# ML estimates for materials that may not exist (not simulated directly)

| compound | space group | functional | result |
|---|---|---|---|
| YMgAl₂SnN₅ | Pmn2₁ | ML-HSE06 with spin-orbit coupling where it matters, averaged at 300 K, over all directions | ⟨mh*⟩ (HSE06) 1.58 mₑ |
| TbGa₂O₄I | P4/mmm | ML-r²SCAN | effective mass (holes) 0.85 mₑ |